Surrogate-model predictions

gallium oxide (0001) [R-3c]/XeF<sub>3</sub>(10-1) [P2<sub>1</sub>/c] stack by ML-r²SCAN+rVV10 → ideal work of separation (W<sub>sep</sub>) 0.6 J m⁻²
molybdenum monoboride (001) [I4<sub>1</sub>/amd]/Ti<sub>3</sub>AlC(100) [Pm-3m] stack by ML-r²SCAN+rVV10 → ideal work of separation (W<sub>sep</sub>) 4.2 J m⁻²
Fm-3m Co2MnSi(110) on Pnma GeSe(100) by ML-r²SCAN+rVV10 (remark: this method failed a lab check: work of separation) → ideal work of separation (W<sub>sep</sub>) 1.4 J m⁻²
I41/amd WB(112) on Cmcm BaPd(010) by ML-r²SCAN+rVV10 → ideal work of separation (W<sub>sep</sub>) 1.8 J m⁻²
NbIr<sub>3</sub>(100) [Pm-3m]/nickel(100) [Fm-3m] stack by ML-r²SCAN+rVV10 → ideal work of separation (W<sub>sep</sub>) 5.4 J m⁻²
cobalt monoboride (001) [Pnma]/lithium(110) [Im-3m] stack by ML-r²SCAN+rVV10 → ideal work of separation (W<sub>sep</sub>) 2.6 J m⁻²
P-6m2 MoP(10-11) on I4/mmm Na2HgO2(001) by ML-r²SCAN+rVV10 (remark: this method failed a lab check: work of separation) → ideal work of separation (W<sub>sep</sub>) 1.4 J m⁻²
nickel germanide (001) [Pnma]/SrGa<sub>4</sub>(103) [I4/mmm] stack by ML-r²SCAN+rVV10 → ideal work of separation (W<sub>sep</sub>) 1.8 J m⁻²
aluminum diboride (10-11) [P6/mmm]/iron diarsenide (010) [Pnnm] stack by ML-r²SCAN+rVV10 (remark: this method failed a lab check: work of separation) → ideal work of separation (W<sub>sep</sub>) 1.4 J m⁻²
Pnna BiNbO4(100) on Pbca HfO2(011) by ML-r²SCAN+rVV10 → ideal work of separation (W<sub>sep</sub>) 1.8 J m⁻²
titanium diantimonide (101) [I4/mcm]/palladium(100) [Fm-3m] stack by ML-r²SCAN+rVV10 → ideal work of separation (W<sub>sep</sub>) 3.6 J m⁻²
P6322 Ni3N(0001) on Fddd RuGa2(001) by ML-r²SCAN+rVV10 (remark: this method failed a lab check: work of separation) → ideal work of separation (W<sub>sep</sub>) 4.4 J m⁻²
cadmium(0001) [P6<sub>3</sub>/mmc]/Ge<sub>2</sub>As<sub>2</sub>Te<sub>5</sub>(0001) [P-3m1] stack by ML-r²SCAN+rVV10 (remark: this method failed a lab check: work of separation) → ideal work of separation (W<sub>sep</sub>) 0.5 J m⁻²
LiPb(11-20) [R-3m]/neodymium monotelluride (100) [Fm-3m] stack by ML-r²SCAN+rVV10 → ideal work of separation (W<sub>sep</sub>) 0.7 J m⁻²